Surrogate-model predictions

Fm-3m Cu(111) on I41md TaP(103) by ML-r2SCAN+rVV10 -> work of separation 2.91 J/m2
aluminum (001)–baddeleyite-type hafnium oxide (001) interface by ML-r2SCAN+rVV10 (remark: this method failed a lab check: a work of adhesion's change between two substrates) -> work of separation 1.28 J/m2
copper gallium sulfide (103) on SrSi₆N₈ (010) by ML-r2SCAN+rVV10 -> work of separation 1.19 J/m2
iron platinum (101) on pentatungsten trisilicide (101) by ML-r2SCAN+rVV10 -> work of separation 4.3 J/m2
nickel (110) on monoclinic bismuth vanadate (110) by ML-r2SCAN+rVV10 (remark: this method failed a lab check: work of separation) -> work of separation 1.43 J/m2
yttrium monosilicide (001) on TaRu (101) by ML-r2SCAN+rVV10 -> work of separation 2.88 J/m2
tungsten (110)–vanadium monoboride (111) interface by ML-r2SCAN+rVV10 (remark: this method has passed no lab check, and failed one on pairs that react) -> work of separation 5.46 J/m2
Cu₃Au (111) on Sc₅Si₃ (0001) by ML-r2SCAN+rVV10 -> work of separation 2.74 J/m2
Co₂MnGa (110) on zinc thioaluminate (110) by ML-r2SCAN+rVV10 (remark: this method failed a lab check: work of separation) -> work of separation 1.44 J/m2
magnesium (10-11) on copper(II) sulfide (0001) by ML-r2SCAN+rVV10 -> work of separation 1.76 J/m2
TmIn₃ (110) on ScPtSb (110) by ML-r2SCAN+rVV10 (remark: this method failed a lab check: work of separation) -> work of separation 2.28 J/m2
Fm-3m ThGe(100) on Fm-3m Ca(100) by ML-r2SCAN+rVV10 -> work of separation 1.35 J/m2
niobium ditelluride (20-1) on lanthanum niobate (22-1) by ML-r2SCAN+rVV10 (remark: this method failed a lab check: work of separation) -> work of separation 0.45 J/m2
tungsten carbide (11-20) on rhodium (100) by ML-r2SCAN+rVV10 -> work of separation 5.15 J/m2
Zr₃Al₃C₅ (0001) on LaPb₃ (111) by ML-r2SCAN+rVV10 -> work of separation 1.58 J/m2
lanthanum monosulfide (100) on KErTe₂ (10-14) by ML-r2SCAN+rVV10 (remark: this method failed a lab check: work of separation) -> work of separation 0.78 J/m2